* Ba₃TiS₅(001) [I4/mcm] on top of Li₃N(10-10) [P6/mmm]: ML-r²SCAN+rVV10 with HSE06 band edges barrier height for holes going from Ba₃TiS₅ to Li₃N -0.62 eV
* ZrS₂(0001) [P-3m1] on top of Ag₃PSe₄(010) [Pmn2₁], coincidence cell 2: ML-r²SCAN+rVV10 with HSE06 band edges barrier height for holes going from ZrS₂ to Ag₃PSe₄ -0.89 eV
* CsHgF₃(100) [Pm-3m] on top of ZnGa₂Se₄(001) [I-4]: ML-r²SCAN+rVV10 with HSE06 band edges barrier height for holes going from CsHgF₃ to ZnGa₂Se₄ -1.32 eV
* Fm-3m PbS(110) on Ama2 Sr2SnS4(010): ML-r²SCAN+rVV10 with HSE06 band edges barrier height for holes going from PbS to Sr₂SnS₄ 1.60 eV
* BaMg₂P₂(10-11) [P-3m1] on top of PbS(100) [Fm-3m], coincidence cell 2: ML-r²SCAN+rVV10 with HSE06 band edges barrier height for holes going from BaMg₂P₂ to PbS -0.29 eV
* LiBr(100) [Fm-3m] on top of GeAsSe(001) [Pnna]: ML-r²SCAN+rVV10 with HSE06 band edges barrier height for holes going from LiBr to GeAsSe -0.87 eV
* CsAu(100) [Pm-3m] on top of Ca₂ZnN₂(001) [I4/mmm]: ML-r²SCAN+rVV10 with HSE06 band edges barrier height for holes going from CsAu to Ca₂ZnN₂ -0.86 eV
* SrAl₄O₇(100) [C2/c] on top of CdS(10-10) [P6₃mc]: ML-r²SCAN+rVV10 with HSE06 band edges barrier height for holes going from SrAl₄O₇ to CdS -1.15 eV
* Fd-3m Si(111) on Pm-3m SrTiO3(100): ML-r²SCAN+rVV10 with HSE06 band edges barrier height for holes going from Si to SrTiO₃ 2.58 eV
* CdSnAs₂(110) [I-42d] on top of SiO₂(01-11) [P3₂21]: ML-r²SCAN+rVV10 with HSE06 band edges barrier height for holes going from CdSnAs₂ to SiO₂ 3.74 eV
* SrIn₂P₂(0001) [P6₃/mmc] on top of HfS₂(0001) [P-3m1]: ML-r²SCAN+rVV10 with HSE06 band edges barrier height for holes going from SrIn₂P₂ to HfS₂ 1.25 eV
* Ga₂O₃(10-11) [R-3c] on top of Sr₃Sn₂O₇(100) [Cmcm]: ML-r²SCAN+rVV10 with HSE06 band edges barrier height for holes going from Ga₂O₃ to Sr₃Sn₂O₇ -0.68 eV
* GeTe(110) [Fm-3m] on top of Mg₂NF(001) [I4₁/amd]: ML-r²SCAN+rVV10 with HSE06 band edges barrier height for holes going from GeTe to Mg₂NF 1.75 eV
* Ag₂SiS₃(001) [P2₁/c] on top of Bi₂Se₃O₁₀(110) [C2/c]: ML-r²SCAN+rVV10 with HSE06 band edges barrier height for holes going from Ag₂SiS₃ to Bi₂Se₃O₁₀ 2.28 eV
* BaAgP(10-10) [P6₃/mmc] on top of CuGaSe₂(110) [I-42d]: ML-r²SCAN+rVV10 with HSE06 band edges barrier height for holes going from BaAgP to CuGaSe₂ 0.82 eV
* BaTiF₆(01-12) [R-3m] on top of Al₂O₃(0001) [R-3c]: ML-r²SCAN+rVV10 with HSE06 band edges barrier height for holes going from BaTiF₆ to Al₂O₃ -2.64 eV
* LaCrO₃(001) [Pnma] on top of Zr₃GeO₈(001) [I-42m]: ML-r²SCAN+rVV10 with HSE06 band edges barrier height for holes going from LaCrO₃ to Zr₃GeO₈ 1.20 eV
* CaIn₂P₂(0001) [P6₃/mmc] on top of PbSe(110) [Fm-3m]: ML-r²SCAN+rVV10 with HSE06 band edges barrier height for holes going from CaIn₂P₂ to PbSe 0.49 eV
* Al₅C₃N(0001) [P6₃/mmc] on top of BeSe(110) [F-43m]: ML-r²SCAN+rVV10 with HSE06 band edges barrier height for holes going from Al₅C₃N to BeSe 1.40 eV
* Fm-3m CaF2(110) on Amm2 BaTiO3(100): ML-r²SCAN+rVV10 with HSE06 band edges barrier height for holes going from CaF₂ to BaTiO₃ -2.60 eV
* SrS₂(001) [I4/mcm] on top of ErAuSn(100) [F-43m]: ML-r²SCAN+rVV10 with HSE06 band edges (remark: 4f levels left out) barrier height for holes going from SrS₂ to ErAuSn -1.06 eV
* Cmcm TlI(001) on I4/mmm CaO2(001): ML-r²SCAN+rVV10 with HSE06 band edges barrier height for holes going from TlI to CaO₂ 1.02 eV
* CaTiO₃(100) [Pnma] on top of CdSe(110) [F-43m]: ML-r²SCAN+rVV10 with HSE06 band edges barrier height for holes going from CaTiO₃ to CdSe -2.17 eV
* La₂Si₂O₇(001) [P2₁/c] on top of SrTiN₂(001) [P4/nmm]: ML-r²SCAN+rVV10 with HSE06 band edges barrier height for holes going from La₂Si₂O₇ to SrTiN₂ -3.22 eV
* ThS₂(001) [Pnma] on top of RuSb₂(010) [Pnnm]: ML-r²SCAN+rVV10 with HSE06 band edges barrier height for holes going from ThS₂ to RuSb₂ -0.58 eV
* BaS(100) [Fm-3m] on top of AlP(110) [F-43m]: ML-r²SCAN+rVV10 with HSE06 band edges barrier height for holes going from BaS to AlP -0.60 eV
* Ca₂SnO₄(010) [Pbam] on top of Ba₂PdF₆(100) [Cmce]: ML-r²SCAN+rVV10 with HSE06 band edges barrier height for holes going from Ca₂SnO₄ to Ba₂PdF₆ 0.43 eV
* R-3m NaHoS2(10-14) on I41/amd NbBO4(110): ML-r²SCAN+rVV10 with HSE06 band edges (remark: 4f levels left out) barrier height for holes going from NaHoS₂ to NbBO₄ 2.92 eV
* MgF₂(110) [P4₂/mnm] on top of SrCO₃(001) [Pnma]: ML-r²SCAN+rVV10 with HSE06 band edges barrier height for holes going from MgF₂ to SrCO₃ -3.40 eV
* R-3c Ga2O3(0001) on Pnma K2SO4(010): ML-r²SCAN+rVV10 with HSE06 band edges barrier height for holes going from Ga₂O₃ to K₂SO₄ 0.64 eV
* P4mm BaTiO3(100) on R-3m RbNdO2(10-14): ML-r²SCAN+rVV10 with HSE06 band edges (remark: 4f levels left out) barrier height for holes going from BaTiO₃ to RbNdO₂ 0.30 eV
* MoS₂(0001) [P6₃/mmc] on top of InP(110) [F-43m]: ML-r²SCAN+rVV10 with HSE06 band edges barrier height for holes going from MoS₂ to InP -0.12 eV